Estimates from a network trained on simulations for real and hypothetical materials.

Formula & Method & Remark & Electron barrier [eV] \\
\hline
amorphous MgSiO3 on GaN & ML-r2SCAN with hybrid band edges & a learned potential made the glass; this method failed a lab check & 3.03 \\
amorphous Y0.9Al0.1O1.5 deposited on ML MoS2 & ML-r2SCAN with hybrid band edges & a learned potential made the glass; this method failed a lab check & 3.48 \\
amorphous Hf0.7Sn0.3Se2 deposited on Si & ML-r2SCAN with hybrid band edges & a learned potential made the glass; this method failed a lab check & 0.89 \\
amorphous Si2Ta2O9 on monolayer MoTe2 & ML-r2SCAN with hybrid band edges & a learned potential made the glass; this method failed a lab check & 0.72 \\
amorphous La0.6Ce0.4O1.24N0.31 deposited on 4H-SiC & ML-r2SCAN with hybrid band edges & a learned potential made the glass; this method failed a lab check & -0.19 \\
amorphous Y0.6Al0.4O1.5 deposited on AlGaAs2 & ML-r2SCAN with hybrid band edges & a learned potential made the glass; this method failed a lab check & 1.37 \\
amorphous Nb0.9Ti0.1O2.45 deposited on GaAs & ML-r2SCAN with hybrid band edges & a learned potential made the glass; this method failed a lab check & 0.53 \\
amorphous La0.6Zr0.4O1.03N0.44 deposited on 4H-SiC & ML-r2SCAN with hybrid band edges & a learned potential made the glass; this method failed a lab check & -0.06 \\
amorphous Tb2Ti2O7 deposited on 4H-SiC & ML-r2SCAN with hybrid band edges & a learned potential made the glass; this method failed a lab check; 4f levels left out & -0.19 \\
amorphous Nb0.8Mg0.2O1.6N0.4 deposited on SiGe & ML-r2SCAN with hybrid band edges & a learned potential made the glass; this method failed a lab check & 0.35 \\
amorphous Ge0.7Si0.3O2 deposited on ML MoS2 & ML-r2SCAN with hybrid band edges & a learned potential made the glass; this method failed a lab check & 1.42 \\
amorphous Tm0.9Sc0.1O1.5 deposited on GaN & ML-r2SCAN with hybrid band edges & a learned potential made the glass; this method failed a lab check; 4f levels left out & 1.40 \\
amorphous Ga0.7Hf0.3O1.65 deposited on 4H-SiC & ML-r2SCAN with hybrid band edges & a learned potential made the glass; this method failed a lab check & -0.31 \\
amorphous Y0.9La0.1O1.5 deposited on 4H-SiC & ML-r2SCAN with hybrid band edges & a learned potential made the glass; this method failed a lab check & -0.14 \\
amorphous P0.6Hf0.4O2.3 deposited on ML MoS2 & ML-r2SCAN with hybrid band edges & a learned potential made the glass; this method failed a lab check & 2.70 \\
amorphous Nb0.9Ti0.1O2.45 on 4H-SiC & ML-r2SCAN with hybrid band edges & a learned potential made the glass; this method failed a lab check & -0.20 \\
amorphous V0.6Y0.4O1.16N0.5 deposited on 4H-SiC & ML-r2SCAN with hybrid band edges & a learned potential made the glass; this method failed a lab check & -0.63 \\
amorphous Sn0.9Be0.1O1.9 on Ga2AsSb & ML-r2SCAN with hybrid band edges & a learned potential made the glass; this method failed a lab check & -0.66 \\
amorphous Al0.8Y0.2O1.29N0.14 deposited on GaN & ML-r2SCAN with hybrid band edges & a learned potential made the glass; this method failed a lab check & 2.09 \\
amorphous Al0.5Ti0.5O1.5N0.17 deposited on 4H-SiC & ML-r2SCAN with hybrid band edges & a learned potential made the glass; this method failed a lab check & -0.22 \\
amorphous Al0.7Si0.3O1N0.43 on monolayer WS2 & ML-r2SCAN with hybrid band edges & a learned potential made the glass; this method failed a lab check & 1.75 \\
amorphous Ge0.8B0.2O1.9 on monolayer MoS2 & ML-r2SCAN with hybrid band edges & a learned potential made the glass; this method failed a lab check & 1.23 \\
amorphous Al0.6La0.4O1.5 deposited on SiGe & ML-r2SCAN with hybrid band edges & a learned potential made the glass; this method failed a lab check & 2.38 \\
amorphous Ga0.8Si0.2O1.37N0.15 deposited on InGaAs2 & ML-r2SCAN with hybrid band edges & a learned potential made the glass; this method failed a lab check & 1.27 \\
amorphous Nb0.8Al0.2O2.3 deposited on GaAs & ML-r2SCAN with hybrid band edges & a learned potential made the glass; this method failed a lab check & 0.70 \\
amorphous Ta0.5Tm0.5O1.71N0.19 deposited on GaN & ML-r2SCAN with hybrid band edges & a learned potential made the glass; this method failed a lab check; 4f levels left out & 1.34 \\
amorphous Tm0.9Nb0.1O1.6 on SiGe & ML-r2SCAN with hybrid band edges & a learned potential made the glass; this method failed a lab check; 4f levels left out & 1.91 \\
amorphous Zn0.6Y0.4O1.2 on GaN & ML-r2SCAN with hybrid band edges & a learned potential made the glass; this method failed a lab check & 0.13 \\
amorphous B2Ge2O7 on GaN & ML-r2SCAN with hybrid band edges & a learned potential made the glass; this method failed a lab check & 2.39 \\
amorphous Sc0.7Hf0.3O1.65 deposited on Ge & ML-r2SCAN with hybrid band edges & a learned potential made the glass; this method failed a lab check & 2.70 \\
amorphous Pr0.7Ti0.3O1.65 deposited on 4H-SiC & ML-r2SCAN with hybrid band edges & a learned potential made the glass; this method failed a lab check; 4f levels left out & 0.12 \\
amorphous Be0.9Ge0.1O1.1 deposited on Si3Ge & ML-r2SCAN with hybrid band edges & a learned potential made the glass; this method failed a lab check & 2.50 \\